Estimates for ideal, clean interfaces

estimated r2SCAN+rVV10 gives Bi3Se4(0001) [R-3m]/PtAl(111) [P2_13] an interfacial work of separation of 1.45 J/m². estimated r2SCAN+rVV10 gives Mo2N(101) [I4_1/amd]/WC(10-10) [P-6m2] an interfacial work of separation of 5.44 J/m². estimated r2SCAN+rVV10 gives I4/mmm Pt2Si(112) on Pm-3m KZnF3(110) (remark: this method failed a lab check: work of separation) an interfacial work of separation of 0.55 J/m². estimated r2SCAN+rVV10 gives Fd-3m SrPd2(110) on P-421c Pd4S(100) an interfacial work of separation of 2.76 J/m². estimated r2SCAN+rVV10 predicts that Fddd Sc2Te3(001) on Fd-3m Ge(100) has an interfacial work of separation of 0.7 J/m². estimated r2SCAN+rVV10 gives Ti2O(10-10) [P-3m1]/Hf3Al3C5(0001) [P6_3/mmc] an interfacial work of separation of 3.8 J/m². estimated r2SCAN+rVV10 predicts that Sr2NBr(10-11) [R-3m]/Bi2O3(010) [P2_1/c] has an interfacial work of separation of 0.46 J/m². estimated r2SCAN+rVV10 gives Pd3Sn(100) [Pm-3m]/MgAl2C2(0001) [P-3m1] (remark: this method failed a lab check: work of separation) an interfacial work of separation of 3.02 J/m².